Estimated by a model fitted to DFT

3C-SiC [F4̄3m], interstitial Co (Coᵢ) diffusion, charge state +3
functional: ML-estimated r²SCAN
migration barrier: 3.44 eV

quartz-type GeO₂, Al–Be defect pair (Al_Ge–Be_Ge)
functional: surrogate HSE
remark: shallow levels aren't counted
(2+/+) thermodynamic transition level above the valence band edge: 0.06 eV

wurtzite ZnO [P63mc], Ca on Zn's site next to Li on Zn's site
functional: ML-estimated HSE
E_bind for Ca_Zn (q = 0) + Li_Zn (q = 0) -> (Ca_Zn-Li_Zn) (q = 0) (isolated defects minus complex): 0.18 eV

polar orthorhombic HfO₂ [Pca2₁], interstitial N (Nᵢ) diffusion, charge state -1
functional: ML-estimated HSE
migration barrier: 1.16 eV

α-Al2O3 [R-3c], Re on Al's site next to interstitial Cl
functional: surrogate HSE
E_bind for Re_Al (q = +1) + Clᵢ (q = 0) -> (Re_Al-Clᵢ) (q = +1) (isolated defects minus complex): 1.15 eV

m-ZrO₂, B–Si defect pair (B_Zr–Si_O)
functional: ML-predicted HSE
remark: shallow levels aren't counted
(5+/3+) thermodynamic transition level above the valence band edge: 2.26 eV

β-Ga2O3 [C2/m], Fe on Ga's site next to Ti on Ga's site
functional: ML-HSE
remark: shallow levels aren't counted
(2+/+) thermodynamic transition level above the valence band edge: 0.35 eV

zinc-blende InP, Na–Li defect pair (Na_In–Liᵢ)
functional: surrogate HSE
remark: shallow levels aren't counted
(0/−) thermodynamic transition level above the valence band edge: 0.07 eV